- Mg11Rh4In9 (I-42m), v_Mg^{0}, Mg-rich: ML-r2SCAN defect formation energy 0.8 eV
- SrLa2Te4 (I4mm), v_Te^{0}, Te-rich: ML-r2SCAN+rVV10 defect formation energy 3.2 eV
- ZrTi4S8 (C2/m), v_Ti^{0}, Ti-rich: ML-r2SCAN defect formation energy 3.5 eV
- CdCa7S8 (F-43m), neutral Cd vacancy, Cd-rich: ML-r2SCAN defect formation energy 4.7 eV
- BVO4 (I41/amd), Va_O^{0}, O-rich: ML-r2SCAN defect formation energy 3.3 eV
- MgTiN2 (Pmmn), v_Ti^{0}, Ti-rich: ML-r2SCAN defect formation energy 9.4 eV
- ordered GaTe0.5Se0.5 (P-3m1), v_Se^{0}, Se-rich: ML-HSE06 defect formation energy 3.2 eV
- Sr2IrTaO6 (C2/m), v_O^{0}, O-rich: ML-r2SCAN defect formation energy 4.6 eV
- ZnFe2O4 (Fd-3m), v_Zn^{0}, Zn-rich: ML-r2SCAN+U defect formation energy 5.8 eV
- Lu2HgSe4 (Imma), v_Se^{0}, Se-rich: ML-r2SCAN+rVV10 defect formation energy 1.9 eV
- ScNiPt2 (P4/mmm), v_Ni^{0}, Ni-rich: ML-r2SCAN defect formation energy 1.2 eV
- AgCu2SbS4 (Pmn21), neutral S vacancy, S-rich: ML-r2SCAN+rVV10 defect formation energy 0.9 eV
- CaAuSn (Imm2), neutral Ca vacancy, Ca-rich: ML-r2SCAN defect formation energy 2.6 eV
- Hf3Pd13 (Amm2), neutral Hf vacancy, Hf-rich: ML-r2SCAN defect formation energy 4.7 eV
- Mn7Zr3O14 (P21), v_O^{0}, O-rich: ML-r2SCAN defect formation energy 4.1 eV
- Li4CaLaSbS2Se (P3m1), neutral Se vacancy, Se-rich: ML-r2SCAN+rVV10 defect formation energy 5.1 eV
- TaH7Os3Pd8 (P63/mmc), v_Ta^{0}, Ta-rich: ML-PBEsol defect formation energy 2.7 eV
- YCuS2 (P-421m), neutral Cu vacancy, Cu-rich: ML-r2SCAN defect formation energy 0.4 eV
- Nb4ScC3 (P63/mmc), v_C^{0}, C-rich: ML-r2SCAN defect formation energy 1.7 eV
- AgLiAs2S4 (P1), v_S^{0}, S-rich: ML-r2SCAN defect formation energy 1.0 eV
- Pt2In3 (P-3m1), neutral Pt vacancy, Pt-rich: ML-r2SCAN defect formation energy 1.1 eV
- YBiS3 (Ama2), v_Bi^{0}, Bi-rich: ML-r2SCAN+rVV10 defect formation energy 3.6 eV
- W4PdC3 (P63/mmc), v_Pd^{0}, Pd-rich: ML-r2SCAN defect formation energy 1.7 eV
- RbCrS2 (R-3m), neutral Rb vacancy, Rb-rich: ML-r2SCAN+rVV10 defect formation energy 2.5 eV
- Zr2Au3Al4Sn (P-4m2), neutral Al vacancy, Al-rich: ML-r2SCAN defect formation energy 0.8 eV
- InAlO3 (P63/mmc), v_O^{0}, O-rich: ML-r2SCAN+rVV10 defect formation energy 5.1 eV
- Zr4MoN2 (Cmcm), v_N^{0}, N-rich: ML-r2SCAN defect formation energy 4.2 eV
- CdAl2O4 (Fd-3m), v_Cd^{0}, Cd-rich: ML-r2SCAN defect formation energy 5.8 eV
- ZrMoSi (Pnma), neutral Mo vacancy, Mo-rich: ML-r2SCAN defect formation energy 2.6 eV
- Zr6Si7Al16 (Fm-3m), v_Zr^{0}, Zr-rich: ML-r2SCAN defect formation energy 2.2 eV
- Ra2Bi2O5 (Pnma), v_O^{0}, O-rich: ML-r2SCAN defect formation energy 3.1 eV
- ScNiP2Ir (I4/mmm), v_P^{0}, P-rich: ML-r2SCAN defect formation energy 1.2 eV